Within ML-r²SCAN+U, Au2 Ga1 Ni1 O4 in R3 (remark: without LO-TO splitting) is found to have a highest optical phonon frequency at Γ of 649 1/cm. Within ML-HSE06+D3, Bi1 Na1 Te2 in R-3m (remark: without LO-TO splitting) is found to have a highest optical phonon frequency at Γ of 157 1/cm.